Surrogate-model predictions

Compound; Symmetry; System; Functional; Remark; Result
4H-carborundum; -; Sn–Ti complex (Sn_{Si}–Ti_{Si}); ML-DFT-HSE06; -; Eb (Sn_{Si}× + Ti_{Si}× -> (Sn_{Si}–Ti_{Si})×, positive = bound) -0.01 eV
Al2O3; R-3c; Sn migration by the interstitial mechanism, corundum, charge +2; ML-estimated DFT-HSE06; -; migration barrier 2.48 eV
quartz (silicon(IV) oxide); No. 154; Cu–Ge complex (Cu_{Si}–Ge_{Si}); surrogate DFT-HSE06; shallow levels aren't counted; double acceptor level (-/2-) above Ev 3.49 eV
rock-salt magnesium monoxide; -; La–Mn complex (La_{Mg}–Mn_{i}); ML-DFT-HSE06; shallow levels aren't counted; double donor level (2+/+) below Ec 2.44 eV
wurtzite GaN; P63mc; Hf on Ga's site next to Li on Ga's site; ML-estimated DFT-HSE06; shallow levels aren't counted; acceptor ionization energy (0/-) 0.73 eV
beta-trisilicon tetranitride; No. 176; Re–O complex (Re_{Si}–O_{i}); estimated DFT-HSE06; shallow levels aren't counted; donor level (+/0) above Ev 1.22 eV
HfZrO4 (hafnium zirconate); No. 7; F–Re complex (F_{O}–Re_{Hf}), ordered alloy; estimated DFT-HSE06; -; Eb (neutral defects, positive = bound) 0.89 eV
wurtzite AlN; P63mc; As on N's site next to Be on Al's site; estimated DFT-HSE06; shallow levels aren't counted; acceptor ionization energy (0/-) 2.29 eV
zinc-blende SiGe; -; Mg-for-Si substitution neighboring a vanadium-for-Si substitution, ordered alloy; surrogate DFT-HSE06; -; Eb (Mg_{Si}′ + vanadium_{Si}× -> (Mg_{Si}–vanadium_{Si})′, positive = bound) 0.57 eV
monoclinic hafnium(IV) oxide; -; N–Sn complex (N_{O}–Sn_{Hf}); ML-estimated DFT-HSE06; -; Eb (Fermi energy at the conduction band edge, positive = bound) -0.6 eV
zinc-blende indium monophosphide; -; interstitial Ge (Ge_{i}) diffusion, neutral charge state; ML-estimated DFT-HSE06; -; migration barrier 0.93 eV
beta-gallium sesquioxide; No. 12; Te–vacancy complex (Te_{O}–V_{O}); surrogate DFT-HSE06; -; Eb (neutral defects, positive = bound) 0.64 eV